ML-r2SCAN predicts that KInTi2O6 (Pnma, No. 62) (at 300 K) has a monoisotopic lattice thermal conductivity of 3.6 W/(m K).

ML-r²SCAN+rVV10 predicts that Fm-3m SnTe(100) on Fm-3m SrSe(100) (remark: this method failed a lab check) has a work of separation of 0.52 J/m².